{"formula": "Bi2CuInO6", "sg": "P2/c, no. 13", "case": "vacancy on the oxygen sublattice", "xc": "ML-DFT-HSE06", "remark": "further charges may be stable", "charge-state transition level (+/0) referenced to the VBM [eV]": 1.24}
{"formula": "orthorhombic tantalum(V) nitride", "case": "tungsten substitutional on tantalum", "xc": "ML-r2SCAN with HSE06 band edges", "remark": "further charges may be stable", "charge-state transition level (+/0) referenced to the VBM [eV]": 2.13}
{"formula": "RbCu2VSe4", "sg": "Ama2, no. 40", "case": "selenium self-interstitial", "xc": "ML-r2SCAN with HSE06 band edges", "remark": "further charges may be stable", "charge-state transition level (+/0) referenced to the VBM [eV]": 0.11}
{"formula": "PrNd3Se6", "sg": "P-421m, no. 113", "case": "vacancy on the selenium sublattice", "xc": "ML-DFT-HSE06", "remark": "further charges may be stable; 4f levels left out", "charge-state transition level (+/0) referenced to the VBM [eV]": 1.39}
{"formula": "BaSc2Te4", "sg": "Pnma", "case": "Nb on Te's site", "xc": "ML-DFT-HSE06", "remark": "further charges may be stable", "charge-state transition level (+/0) referenced to the VBM [eV]": 0.48}
{"formula": "Mg3TeSe2", "sg": "Cc, no. 9", "case": "fluorine substitutional on tellurium", "xc": "ML-DD-RSH-CAM", "remark": "further charges may be stable", "charge-state transition level (+/0) referenced to the VBM [eV]": 3.05}
{"formula": "CdZrGeO5", "sg": "C2/c, no. 15", "case": "vacancy on the zirconium sublattice", "xc": "ML-r2SCAN with HSE06 band edges", "remark": "further charges may be stable", "charge-state transition level (+/0) referenced to the VBM [eV]": 1.60}
{"formula": "YInCaS4", "sg": "P21, no. 4", "case": "tin substitutional on calcium", "xc": "ML-r2SCAN+rVV10 with HSE06 band edges", "remark": "further charges may be stable", "charge-state transition level (+/0) referenced to the VBM [eV]": 0.90}
{"formula": "TlAlP2", "sg": "I-42d, no. 122", "case": "neodymium substitutional on phosphorus", "xc": "ML-DFT-HSE06", "remark": "further charges may be stable; 4f levels left out", "charge-state transition level (+/0) referenced to the VBM [eV]": 0.88}
{"formula": "Cu2ZnSnS4", "sg": "Pmn21", "case": "Sn on Zn's site", "xc": "ML-r2SCAN with HSE06 band edges", "remark": "further charges may be stable", "charge-state transition level (+/0) referenced to the VBM [eV]": 0.62}
{"formula": "K6Ba2HfCdO8", "sg": "P-421m, no. 113", "case": "antisite hafnium on the barium sublattice", "xc": "ML-r2SCAN with HSE06 band edges", "remark": "further charges may be stable", "charge-state transition level (+/0) referenced to the VBM [eV]": 3.38}
{"formula": "PbHgS", "sg": "P21/m, no. 11", "case": "vacancy on the sulfur sublattice", "xc": "ML-r2SCAN+rVV10 with HSE06 band edges", "remark": "further charges may be stable", "charge-state transition level (+/0) referenced to the VBM [eV]": 0.38}